These notes report only estimates from a machine-learned model of what the named methods would give, not calculations or measurements. Some random noise has been added.

For the pairing energy (positive means attraction) for neutral pair from neutral constituents of the complex formed by an oxygen vacancy defect and antimony at the oxygen position in HfSiO4 (I4_1/amd), ML-HSE06 hybrid DFT yields 3.2 eV.
The table lists the ML-HSE06 hybrid DFT binding energy (positive if they attract) (between neutral defects) for the Ti-Zr pair (Ti_Al–Zrᵢ) in rhombohedral lanthanum aluminium oxide (No. 167) as 1.2 eV.
The short answer is that the ML-HSE06 hybrid DFT complex binding energy for neutral defects (positive if bound) for Re on In's site next to interstitial Cu in CuAu-I ordered InGaAs2 (P-4m2, an ordered alloy) is 0.6 eV.
In the case of a phosphorus-site vacancy neighboring a manganese interstitial defect in zinc-blende GaP (F-43m), the pairing energy for neutral defects (energy released on pairing) from ML-HSE06 hybrid DFT is 2.52 eV.
The ML-HSE06 hybrid DFT data give the neutral-pair binding energy (positive when the pair is more stable than its separate neutral parts) for the nearest-neighbour pair of the silicon-on-Se substitution and a single lithium adatom in single-layer MoSe₂ as 1.8 eV.
With exchange and correlation described by ML-HSE06 hybrid DFT, the binding energy (positive if they attract) (between neutral defects) for a Li–Pt defect pair (Li_Sn–Pt_i) in cassiterite (tin(IV) oxide) is 7.9 eV.
Evaluating the complex binding energy (positive = bound) for neutral pair from neutral constituents for the C-Sb pair (C(O)–Sb(O)) in θ-alumina (C2/m, monoclinic) with ML-HSE06 hybrid DFT gives 1.1 eV.
The ML-HSE06 hybrid DFT binding energy (positive if they attract) (between neutral defects) for W on Hf's site next to interstitial H in HfZrO4 (Pc, an ordered alloy) is about 4.0 eV.
